# Predictions of a model fitted to DFT for known or invented materials

crystal & symmetry & method & result \\
\hline
SrCeF6 & R-3m & ML-HSE06 hybrid DFT & ε$_{inf}$ 2.60 \\
orthorhombic BaCH$_{4}$ & Pnma, no. 62 & ML-r2SCAN meta-GGA & ε$_{inf}$ 3.62 \\
LiNb4BO12 & P-1 & ML-r2SCAN meta-GGA & ε$_{inf}$ 5.00 \\
trigonal CsInMo$_{2}$O$_{8}$ (cesium indium molybdenum oxide) & P-3m1, no. 164 & ML-r2SCANh & ε$_{inf}$ 2.74 \\
monoclinic BeCdBiSe$_{2}$BrCl$_{2}$ & C2/c, no. 15 & ML-r2SCAN and r2SCAN+rVV10 & ε$_{inf}$ 5.52 \\
orthorhombic Mg$_{2}$GaTaN$_{4}$ (magnesium gallium tantalum nitride) & Pmn2$_{1}$, no. 31 & ML-HSE06 hybrid DFT & ε$_{inf}$ 4.83 \\
monoclinic Se$_{2}$Cl$_{4}$ & P2$_{1}$/c, no. 14 & ML-r2SCAN meta-GGA & electronic part of the relative permittivity at the r²SCAN level 4.22 \\
Cu2Zn3O4 & F222 & ML-HSE06 hybrid DFT & ε$_{inf}$ 4.55 \\
monoclinic HgZrI$_{4}$ (mercury zirconium iodide) & C2/c, no. 15 & ML-HSE06 hybrid DFT & ε$_{inf}$ 5.55 \\
orthorhombic Hf$_{6}$Sc$_{3}$GaN$_{12}$ (hafnium scandium gallium nitride) & Pmm2, no. 25 & ML-r2SCAN meta-GGA & ε$_{inf}$ 8.7 \\
orthorhombic Sc$_{2}$TiO$_{5}$ (scandium titanium oxide) & Pnma, no. 62 & ML-HSE06, on the structure from r2SCAN & ε$_{inf}$ 4.55 \\
monoclinic CuGeSiO$_{5}$ & P2$_{1}$/c, no. 14 & ML-HSE06 hybrid DFT & ε$_{inf}$ 3.00 \\
orthorhombic CaLuO(BO$_{3}$) & Pnma, no. 62 & ML-r2SCAN meta-GGA & ε$_{inf}$ 3.18 \\
orthorhombic Sr$_{3}$Sn$_{4}$Se$_{2}$S$_{9}$O$_{6}$ & Pnma, no. 62 & ML-r2SCAN meta-GGA & electronic part of the relative permittivity at the r²SCAN level 4.72 \\
orthorhombic BaRu$_{2}$Xe$_{5}$F$_{22}$ & Fmmm, no. 69 & ML-HSE06 hybrid DFT & ε$_{inf}$ 2.39 \\
triclinic NaTbZn$_{8}$TeSe$_{9}$ & P1, no. 1 & ML-HSE06 hybrid DFT & ε$_{inf}$ 5.96 \\
CsK2AcSnTeSe6 & P21/m & ML-HSE06 hybrid DFT & ε$_{inf}$ 5.28 \\
ZnWO4 & P312 & ML-HSE06 hybrid DFT & ε$_{inf}$ 4.50 \\
orthorhombic Ba$_{2}$SiO$_{4}$ & Fddd, no. 70 & ML-HSE06 hybrid DFT & ε$_{inf}$ 2.98 \\
Y2O2(O2) & C2/m & ML-r2SCAN meta-GGA & ε$_{inf}$ 3.87 \\
tetragonal Ag$_{2}$ZnO$_{4}$ (silver zinc oxide) & I4$_{1}$/a, no. 88 & ML-HSE06 hybrid DFT & ε$_{inf}$ 7.79 \\
hexagonal rubidium manganese hydride (Rb3MnH8) & P6_3mc & ML-r2SCAN meta-GGA & ε$_{inf}$ 2.85 \\
trigonal Sr$_{3}$Sm$_{2}$WO$_{9}$ (strontium samarium tungsten oxide) & P-3m1, no. 164 & ML-r2SCAN meta-GGA & ε$_{inf}$ 4.10 \\
triclinic Y$_{6}$InGaTe$_{12}$ (yttrium indium gallium telluride) & P-1, no. 2 & ML-HSE06 hybrid DFT & ε$_{inf}$ 8.1 \\